Compound	Symmetry	Functional	Predicted E_g^dir [eV]
Fe2ZnPdO6	#2	ML-r2SCAN meta-GGA	1.04
YAgTeS	#4	ML-r2SCAN+rVV10	1.24
Bi6SeBr2O7	#74	ML-HSE06 hybrid DFT	2.42
CsRb2LiO2	Pnnm	ML-r2SCAN+rVV10	2.21
In5As6TeO24	#1	ML-HSE06 hybrid DFT	1.57
Ca3SbCl3	#221	ML-HSE06 hybrid DFT	2.45
K2CuNbO4	#4	ML-HSE06 hybrid DFT	4.09
Al2Mo4O9	#165	ML-r2SCAN+U	3.08
Mn3Ge2O10	C2/m	ML-HSE06 hybrid DFT	3.06
Na2TiHNF2	#2	ML-HSE06 hybrid DFT	3.32
Sn3PaS6	#9	ML-r2SCAN meta-GGA	0.60
CsIn8P7Te2	Cc	ML-HSE06 hybrid DFT	1.02
NaYbSe2	#160	ML-r2SCANh	1.42
BeAl2Se4	#82	ML-HSE06 hybrid DFT	3.56
CsNaSnCl4	P21/m	ML-HSE06 hybrid DFT	4.16
Zn2SiO4-II	-	ML-HSEsol	4.90